Within ML-DFT-r2SCAN, the (211) tetragonal Ta11Ru4 surface [P4_2/mnm, tetragonal] is found to have a vacuum work function of 4.14 eV.
Te35In32Se29Sb4 glass was studied in ML-r²SCAN with HSE06's shift (remark: a learned potential made the glass; this method failed a lab check), where its estimated Tauc gap equals 0.94 eV.